Estimates, from a fitted model

The ML-estimated enthalpy of formation of YSn lies near -0.85 eV/atom.
The ML-estimated enthalpy of formation of Gd2Te2O lies near -2.38 eV/atom.
The ML-estimated enthalpy of formation of monoclinic Ge2O6Zr (No. 12) lies near -2.60 eV/atom.
The ML-estimated enthalpy of formation of Eu3Si4 lies near -0.71 eV/atom.
The ML-estimated enthalpy of formation of Y5Ni2 lies near -0.29 eV/atom.
The ML-estimated enthalpy of formation of LuTe1.739O0.111 lies near -1.25 eV/atom.
The ML-estimated enthalpy of formation of SeS9 lies near -0.04 eV/atom.
The ML-estimated enthalpy of formation of SrSO3 lies near -2.56 eV/atom.